Machine-learning estimates, not calculations

We ran ML-estimated HSE on a carbon dopant on an oxygen site next to a chromium interstitial in monoclinic hafnium oxide (P21/c) (remark: shallow levels aren't counted) and found that its transition level (4+/6+) above Ev is 2.05 eV.